Surrogate-model predictions

* P63/mmc Pt2Si3(0001) on Fm-3m ZrC(100): ML-predicted r2SCAN+rVV10 work of interfacial separation 2.93 J/m²
* MgWO4(010)/SrWO4(101): ML-predicted r2SCAN+rVV10 work of interfacial separation 0.66 J/m²